Machine-learning estimates for materials that may not exist

When a-S-Ge-Se (17 at.% Ge and 17 at.% Se, balance S) is calculated with ML-r2SCAN+rVV10 (remark: a learned potential made the glass), the formation energy is -0.08 eV/atom. When the junction between GaSb and Al$_{x}$Ga$_{1-x}$As (x = 0.1875) on InP(001) is calculated with ML-HSE06 + spin-orbit coupling (remark: this method failed a lab check), the hole barrier from the first layer into the second is 0.78 eV. We ran ML-r2SCAN with HSE06 band edges on YRh on GaN(10-10) (remark: this method failed a lab check) and found that its electron barrier is 0.81 eV. When Zn3As6Rh3WO23 [C2/m] is calculated with ML-r2SCAN (remark: without LO-TO splitting), the highest zone-center phonon is 879 cm-1. We ran ML-r2SCAN+rVV10 with HSE06 band edges on the point defect Zn$_{\mathrm{Zr}}$ in ZrS$_{2}$ [R$\bar{3}$m, No. 166] (remark: further charges may be stable) and found that its transition level above valence band (0/-1) is 0.50 eV. When the junction between MgS and Hg$_{0.1875}$Cd$_{0.3125}$Mg$_{0.5}$S$_{0.3125}$Se$_{0.6875}$ on InP(001) is calculated with ML-HSE06 + spin-orbit coupling (remark: this method failed a lab check), the electron barrier from the first layer into the second is -1.21 eV. We ran ML-DD-RSH-CAM on the point defect V$_{\mathrm{Dy}}$ in Dy$_{12}$Ge$_{5}$S$_{28}$ [P1, No. 1] (remark: further charges may be stable; 4f levels left out) and found that its transition level above valence band (+1/0) is 0.77 eV. When the junction between PbTiO$_{3}$ and Y$_{x}$Bi$_{1-x}$ScO$_{3}$ (x = 0.5) on CaTiO$_{3}$(001) is calculated with an ML model of a dielectric-dependent hybrid + spin-orbit coupling (remark: this method failed a lab check), the electron barrier from the first layer into the second is 1.76 eV. We ran ML-r2SCAN with HSE06 band edges on a Mo$_{3}$Ga contact to AlGaN$_{2}$(10$\bar{1}$0) (remark: this method failed a lab check) and found that its electron barrier is 1.79 eV. When Cs$_{6}$MgCl$_{8}$ [Fm$\bar{3}$m, No. 225] is calculated with ML-r2SCAN, the electronic permittivity is 2.32. When LiHg2O2(NO3) [Pnma] is calculated with ML-r2SCAN+rVV10, the electron effective mass is 0.59 m_e. When Li3MgMnN3 [R-3] is calculated with ML-r2SCAN, the bulk modulus is 102 GPa. We ran an ML model of a learned potential on amorphous silicon scandium yttrium aluminum oxide (Si$_{0.33}$Sc$_{0.28}$Y$_{0.2}$Al$_{0.19}$O$_{1.665}$) and found that its density is 3.46 g/cm³. We ran ML-HSE06 on ZnAlPS [Pmm2, No. 25] and found that its electronic permittivity is 6.25. We ran ML-r2SCAN on VRh on 6H-SiC(0001) and found that its interface energy is 0.57 J/m². When LaY$_{7}$O$_{12}$ [I2$_{1}$2$_{1}$2$_{1}$, No. 24] is calculated with ML-r2SCAN, the static dielectric constant is 13.7.